Machine-learning estimates for materials that may not exist (not simulated directly)

compound & symmetry & system & theory & remark & result \\
\hline
cubic Y8Zn8Ge6Rh9(1 0 0) surface & #223 & - & ML-r²SCAN & - & work function φ 3.49 eV \\
trigonal ErCrF6 & #149 & - & ML-HSE06 & - & ε_∞ 2.22 \\
hexagonal Sr4Mg3Ga5 & #194 & neutral gallium monovacancy (VGa), Ga-rich & ML-r²SCAN & - & E_form 1.36 eV \\
monoclinic Ge(TeO3)2 & #14 & fluorine atom occupying a tellurium lattice site (FTe) & ML-HSE06 & further charges may be stable & (0/+1) defect level above the top of the valence band 1.97 eV \\
cubic ordered ZnTe0.25Se0.75 & #215 & fluorine atom occupying a tellurium lattice site (FTe), in the growth that favours it most & ML-r2SCAN+rVV10 with HSE06 band edges & further charges may be stable & defect formation enthalpy with the Fermi energy at midgap 1.18 eV \\
amorphous Si49Al47B4 oxynitride with 34% N & - & - & ML-r2SCAN with HSE06's shift & a learned potential made the glass; this method failed a lab check & predicted optical gap E_opt from Tauc extrapolation 5.33 eV \\
ZrO2/InSb stack & - & - & ML-r2SCAN with hybrid band edges & a learned potential made the glass; this method failed a lab check & conduction band offset (ZrO2 relative to InSb) 2.66 eV \\
Hg27TeS26 & F-43m & - & ML-HSEsol & - & predicted band gap 0.33 eV \\